# Output of a DFT surrogate for known or invented materials

[ML-r2SCAN] FeAlGe [P4/nmm], Al and Ge on each other's sites, charge: 0: energy to exchange two nearby atoms = 0.61 eV
[ML-r2SCAN+rVV10] Mo7WSe12O4 [P-6m2], O and Se on each other's sites, charge: 0: energy to exchange two nearby atoms = 0.05 eV